Output of a DFT surrogate for possibly hypothetical materials (not first-principles results).

GaSn₄ (C2/m) | ML-HSE06 | predicted bandgap energy 0.00 eV
O₁₁V₂W₂ (P2₁/c) | ML-evGW0 | predicted bandgap energy 2.91 eV
Rb4Hg4SeCl11 (C2/m) | ML-HSE06 | predicted bandgap energy 2.09 eV
AgMgAlF6 (P-31c) | ML-DD-r2SCANH | predicted bandgap energy 8.35 eV
GaInTe₂ (P6̄m2) | ML-HSE06+D3 | predicted bandgap energy 0.82 eV
Ag₄AlCuGaS₁₃Ta₃ (P1̄) | ML-HSE06 | predicted bandgap energy 2.01 eV
MgSnS3 (Fm-3) | ML-HSE06 | predicted bandgap energy 2.08 eV
As₈Cu₃K₉Se₁₂ (R3̄c) | ML-HSE06 | predicted bandgap energy 2.19 eV
F₈HgTl₂ (C2/m) | ML-HSE06 | predicted bandgap energy 2.54 eV
Be3In3Sb19Se3S3 (Cm) | ML-HSE06 | predicted bandgap energy 0.46 eV
Au₃Mo₂S₇ (P6̄) | ML-evGW0 | predicted bandgap energy 1.41 eV
benzene I (C₆H₆) | ML-HSE06 | predicted bandgap energy 5.60 eV
BeO₁₂Ra₃Sr₈ (Pm) | ML-HSE06 | predicted bandgap energy 3.93 eV
AlCa₃Sb₄Sc (C2) | ML-G0W0 with spin-orbit coupling | predicted bandgap energy 0.94 eV
CuNi2S3 (Fdd2) | ML-HSE06 | predicted bandgap energy 0.00 eV
AgF₃La (P4̄m2) | ML-HSE06 | predicted bandgap energy 0.00 eV